NaZnN in F-43m, (110) surface; ML-r2SCAN meta-GGA; predicted surface band gap: 0.6 eV
strontium cerium sulfide (SrCeS3) in Pnma, No. 62, (001)-oriented surface; ML-r2SCAN meta-GGA; predicted surface band gap: 1.0 eV
(10-10)-oriented gadolinium dioxymonocyanamide surface in P63/mmc, No. 194; ML-r2SCAN meta-GGA; predicted surface band gap: 3.3 eV
thorium osmium phosphide (ThOs2P2) in P3221, No. 154, (20-21)-oriented surface; ML-r2SCAN meta-GGA; predicted surface band gap: 0.1 eV
mercury tin selenide (Hg2SnSe4) in Pnma, No. 62, (010)-oriented surface; ML-r2SCAN+rVV10; predicted surface band gap: 0.6 eV
(10-2)-oriented Sr2Li5CoBiO8 surface in P21, No. 4; ML-r2SCAN+U; predicted surface band gap: 0.9 eV
lithium nickel bromide (LiNiBr3) in P63/mmc, No. 194, (11-20)-oriented surface; ML-r2SCAN+U+rVV10; predicted surface band gap: 2.1 eV
cesium mercury copper sulfide (CsHgCuS2) in Cmme, No. 67, (111)-oriented surface; ML-r2SCAN+rVV10; predicted surface band gap: 1.7 eV
(001)-oriented K2LiLa(BO3)2 surface in P21, No. 4; ML-r2SCAN meta-GGA; predicted surface band gap: 3.7 eV
(221)-oriented silicon dicarbodiimide surface in Pn-3m, No. 224; ML-r2SCAN meta-GGA; predicted surface band gap: 1.6 eV
(111)-oriented Bi2CoGeO6 surface in C2/c, No. 15; ML-r2SCAN+U; predicted surface band gap: 2.5 eV
barium iron oxide (Ba2FeO4) in P21/c, No. 14, (11-3)-oriented surface; ML-r2SCAN+U; predicted surface band gap: 0.9 eV
(101)-oriented ordered GaP0.75As0.25 surface in I-42m, No. 121; ML-r2SCAN+rVV10; predicted surface band gap: 1.1 eV
(100)-oriented intermetallic CsSnBi surface in Cmc21, No. 36; ML-r2SCAN meta-GGA; predicted surface band gap: 0.6 eV
(100)-oriented BeTaBO5 surface in P21/c, No. 14; ML-r2SCAN meta-GGA; predicted surface band gap: 3.8 eV
(100)-oriented CuFeSiS4 surface in I-4, No. 82; ML-r2SCAN meta-GGA; predicted surface band gap: 0.5 eV
(110)-oriented Sr3In2(PO4)4 surface in C2/c, No. 15; ML-r2SCAN meta-GGA; predicted surface band gap: 3.7 eV
indium tin selenide (In2SnSe4) in Cccm, No. 66, (010)-oriented surface; ML-r2SCAN+rVV10; predicted surface band gap: 1.3 eV
(100)-oriented CuAl4B2O10 surface in P21/c, No. 14; ML-r2SCAN+U; predicted surface band gap: 1.1 eV
RbPuSnSe3 in P21/m, (111) surface; ML-r2SCAN+rVV10; predicted surface band gap: 0.4 eV
(110)-oriented intermetallic YPtNb surface in F-43m, No. 216; ML-r2SCAN meta-GGA; predicted surface band gap: 0.2 eV
CsRbAgBi in P21/m, (110) surface; ML-r2SCAN+rVV10; predicted surface band gap: 1.1 eV
(110)-oriented Sr2GeB2O7 surface in P-421m, No. 113; ML-r2SCAN meta-GGA; predicted surface band gap: 4.6 eV
AgNi(CO3)2 in C2/c, (22-1) surface; ML-r2SCAN+U; predicted surface band gap: 0.4 eV